Approximate values: calculated results with some random noise added.

Here the pair binding energy ((N_O–Ta_Hf)⁻⁵ from N_O⁻¹ + Ta_Hf⁻⁴, positive if bound) for Ta_Hf-N_O in ordered Hf0.5Zr0.5O2 (Pc, atomically ordered alloy) (remark: some electrons of N_O–Ta_Hf(-5) may be the host's own; N_O–Ta_Hf(-5) may not be converged; some electrons of Ta_Hf(-4) may be the host's own) is given by approximate DFT (r2SCAN) as about -0.50 eV.
The migration barrier ΔEm in all three dimensions (upper limit) obtained with approximate DFT (r2SCAN) for interstitial B diffusion in rhombohedral yttrium oxyfluoride (R-3m, charge state +3) (remark: In r2SCAN a form with the displaced host atom further from the guest, or the host further rearranged, lies up to 0.2 eV below the lowest compact form; In r2SCAN the search met a form with two or more host atoms on other elements' sites, 1.2 eV under the path's top) is about 3.36 eV.
Within approximate dielectric-dependent hybrid with spin–orbit coupling, the VBO (first layer − the second layer) for the β-(Al0.625Ga0.375)2O3–β-AlGaO3 heterointerface, strained to β-Al1.25In0.25Ga0.5O3 (001) (remark: this method failed a lab check: barrier for holes) comes to -0.15 eV.
We report the approximate hybrid DFT (HSE06) relative energy E_rel on an interior Si lattice site (main interface site taken as zero) for Ga incorporated on Ge or Si sites at the boundary between the Si0.75Ge0.25 layer and the underlying Si(110) (1.19 × 10¹⁴ atoms per square centimeter) (remark: the alloy is an ordered stand-in) as about 0.15 eV.
Within approximate PBE0, the pair binding energy ((Ta_Sn–V_Sn)⁰ from Ta_Sn⁺¹ + V_Sn⁻¹, positive if bound) for V_Sn-Ta_Sn in rutile tin dioxide (remark: the host may rearrange around Ta_Sn–v_Sn(0); Ta_Sn–v_Sn can rearrange into a lower defect; the host may rearrange around v_Sn(-1); v_Sn can rearrange into a lower defect) comes to about 2.03 eV.
For interstitial Li diffusion in rutile titanium dioxide (P4_2/mnm, charge state +1) (remark: The lowest form's or the saddle's largest moves, in the smaller cell and then in HSE06, add up to over 0.8 Å, so HSE06's value is less sure), the migration barrier ΔEm in all three dimensions (upper limit) at the approximate DFT (r2SCAN) level of theory is about 1.6 eV.
In the case of interstitial N diffusion in magnesium oxide (charge state -1), the Em (3D) from approximate DFT (r2SCAN) is about 0.87 eV.
Question: For La on Hf's site next to a vacancy of O in HfO2 (Pca21), what is the metastable (−1/−2) charge transition level below the CBM in approximate hybrid DFT (HSE06)? Answer: about 0.96 eV.
Here the lowest energy found relative to the nearest-neighbour configuration for defects 3.79 Å apart in charge state -2 for N_O-Li_Zn in IGZO (P2/m, atomically ordered alloy) is given by approximate DFT (r2SCAN) as about -0.27 eV.
For interstitial Be diffusion in bulk 2H-tungsten disulfide (P6_3/mmc, charge state +2), the migration barrier within the (0 0 1) plane at the approximate hybrid DFT (HSE06) level of theory is about 0.4 eV.
As for Sr0.5Pb0.5SnO3/LaAl0.5Sc0.5O3 on GdScO3(001), the VBO (first layer − the second layer) with approximate dielectric-dependent hybrid with spin–orbit coupling comes out at about 0.44 eV.
The approximate r2SCAN (VASP, unrelaxed) prediction for the electron SBH shift of Si0.5Ge0.5 contacted by amorphous Ti0.50(Si,Ge)0.50 (wide sample 10) with the Si atom at site 1 of plane 3 (first neighbours: 1 Ge, 3 Si) replaced by P is about -0.3 eV.
For the Al-for-Si substitution in layer 2 of a-Ti0.50(Si,Ge)0.50/Si0.5Ge0.5 interface sample 11 (site 2, NN: 3 Ge + 1 Si), we find the approximate r2SCAN (Ansatz, unrelaxed) segregation energy relative to the bulk to be -0.36 eV.
Entry for the MoSSe/Mo0.25W0.75Te2 vdW heterojunction (remark: this method failed a lab check: barrier for holes): approximate r2SCAN+rVV10 with HSE06 band edges VBO (bottom layer − the top layer) = 1.02 eV.
The approximate r2SCAN+rVV10 with HSE06 band edges value of the CBO (film − the substrate) for a film of CdBr2(0001) [P6_3mc] [4H polytype] on Mg3P2(110) [Ia-3] is about -1.61 eV.
Approximate hybrid DFT (HSE06) band line-up shift (Si0.5Ge0.5 minus Si) for O as an interstitial at the interface of Si0.5Ge0.5 on Si(110) (1.19×10¹⁴ per cm²) (remark: the alloy is an ordered stand-in): 0.0 eV.
